ML-HSE06 hybrid DFT gives CuMgSiO₄ (111) (No. 63) (from the bulk band edges) an ionization potential of 7.4 eV. ML-HSE06 + spin-orbit coupling gives the junction between InP and In$_{0.75}$Al$_{0.25}$As$_{0.5}$P$_{0.5}$ on a (001) InAs$_{0.3125}$P$_{0.6875}$ substrate (remark: this method failed a lab check) a valence-band edge of InP above that of In$_{0.75}$Al$_{0.25}$As$_{0.5}$P$_{0.5}$ of -0.1 eV. ML-r2SCAN+rVV10 with HSE06 band edges predicts that a film of MAX-phase Ti$_2$AlN (0001) on trigonal SnS$_2$ (0001) (remark: this method failed a lab check) has an n-type SBH of 0.8 eV. ML-r2SCAN meta-GGA predicts that CdO$_4$Zn$_3$ (Pmn2$_1$) has an electronic dielectric constant of 4.9.